Machine-learning estimates for known or invented materials (not first-principles results)

At the ML-r2SCAN+D3 level, Ga15Se21Si16Te48 glass (remark: a learned potential made the glass) shows a per-atom formation energy of -0.18 eV per atom. At the ML-r2SCAN with HSE06 band edges level, the PtGa2–Si(100) interface (remark: this method failed a lab check) shows an n-SBH of 0.72 eV. At the ML-HSE06 level, BaCa2O3 (P1) shows an ε∞ of 3.49. At the ML-r2SCAN+rVV10 level, bilayer TaMoSe4 (remark: this method failed a lab check) shows a work of adhesion of 0.368 J m⁻². At the ML-r2SCAN level, Ca6HfO8 (Fm-3m) shows a directionally averaged lattice thermal conductivity κl at room temperature for a monoisotopic composition (Peierls–Boltzmann equation, r2SCAN) of 7.8 W/(m·K). At the ML-r2SCAN level, CaTi2ZnO6 (P2_1) shows a mean linear CTE at room temperature of 9.4 ppm/°C. At the ML-r2SCAN on a learned potential's paths level, diffusion of interstitial In in ordered In0.5Ga0.5As (P-4m2) (ion charge: 3, path: the easiest) shows a migration energy of 0.74 eV. According to ML-HSE06, RbNaH2Cl4 (I222) has an estimated bandgap of 6.68 eV. According to ML-r2SCAN, Rb3Ni2AsO6 (C2/m) has a bulk elastic modulus of 103 GPa. According to ML-r2SCAN, Ba2AgRuO6 (Pna21) has an effective mass of holes of 6.0 m_e. At the ML-r2SCAN level, Dy7Y7Ti5AlZn7 (R3m) shows a resistivity ρ at 300 K of 196 μΩ-cm. At the ML-r2SCAN+rVV10 level, Cs2USc2Se6 (C2/m) shows an estimated bandgap of 0.76 eV.